# Surrogate-model predictions for materials that may not exist (not calculations)

Calculations on Sb(0001) on Hf-ended SrHfO3(010) (orthorhombic perovskite structure) with ML-r2SCAN+rVV10 with HSE06 band edges yield a φ$_{Bn}$ of 3.36 eV.
Calculations on Pb(001) on Y2Si2O7(111) (thortveitite structure) with ML-r2SCAN+rVV10 with HSE06 band edges yield a φ$_{Bn}$ of 2.56 eV.
Calculations on CuAu (101) on BeO (10$\bar{1}$0) with ML-r2SCAN+rVV10 with HSE06 band edges yield a φ$_{Bn}$ of 5.65 eV.
Calculations on Re (0001) on KBr (001) with ML-r2SCAN+rVV10 with HSE06 band edges yield a φ$_{Bn}$ of 2.25 eV.
With ML-r2SCAN+rVV10 with HSE06 band edges, we obtain for V(110) on C(111) (diamond structure) a φ$_{Bn}$ of 3.98 eV.
With ML-r2SCAN+rVV10 with HSE06 band edges, we obtain for Ag (001) on La$_{2}$SiO$_{5}$ (100) a φ$_{Bn}$ of 2.88 eV.
With ML-r2SCAN+rVV10 with HSE06 band edges, we obtain for Os(0001) on BeAl2O4(100) (olivine structure) a φ$_{Bn}$ of 5.38 eV.
With ML-r2SCAN+rVV10 with HSE06 band edges, we obtain for Pt (001) on YAlO$_{3}$ (100) a φ$_{Bn}$ of 4.04 eV.
With ML-r2SCAN+rVV10 with HSE06 band edges, we obtain for Cd (0001) on TiO2-ended SrTiO$_{3}$ (001) a φ$_{Bn}$ of 0.18 eV.
Calculations on Li (110) on SrF$_{2}$ (111) with ML-r2SCAN+rVV10 with HSE06 band edges yield a φ$_{Bn}$ of 1.49 eV.
Calculations on Pd (111) on LaGaO$_{3}$ (120) with ML-r2SCAN+rVV10 with HSE06 band edges yield a φ$_{Bn}$ of 3.01 eV.
Calculations on Sr (001) on Y$_{2}$Si$_{2}$O$_{7}$ (111) with ML-r2SCAN+rVV10 with HSE06 band edges yield a φ$_{Bn}$ of 1.14 eV.
Calculations on Hf(0001) on KCl(001) (rock salt structure) with ML-r2SCAN+rVV10 with HSE06 band edges yield a φ$_{Bn}$ of 1.75 eV.
With ML-r2SCAN+rVV10 with HSE06 band edges, we obtain for TiAl (101) on LiYF$_{4}$ (101) a φ$_{Bn}$ of 3.34 eV.
Calculations on Ag (111) on MgGa$_{2}$O$_{4}$ (001) with ML-r2SCAN+rVV10 with HSE06 band edges yield a φ$_{Bn}$ of 1.55 eV.
With ML-r2SCAN+rVV10 with HSE06 band edges, we obtain for Ir(001) on MgSiN2(010) (β-NaFeO2 structure) a φ$_{Bn}$ of 3.26 eV.